Surrogate-model predictions

formula	symmetry	system	theory	remark	result
InGaZnO4	P2/m	Re on Ga's site next to interstitial N, an ordered alloy	estimated HSE	-	binding energy (positive if they attract) (Re_Ga(+1) + N_i(-1) → Re_Ga–N_i(0)) 1.25 eV
bixbyite scandium(III) oxide	-	interstitial nitrogen adjacent to a sulfur substitutional on oxygen (N_i–S_O)	estimated HSE	shallow levels aren't counted	transition level above valence band (+3/+1) 1.96 eV